Estimates for ideal, clean interfaces

Formula  Theory  Work per unit area to separate the interface into two free surfaces [J/m2]
hexagonal perovskite Ba5Ta4O15 (0001) on tetragonal Ba2SnO4 (001)  estimated r2SCAN+rVV10  0.69
hexagonal AuSn (10-11) on tetragonal BaNb4O6 (001)  estimated r2SCAN+rVV10  1.03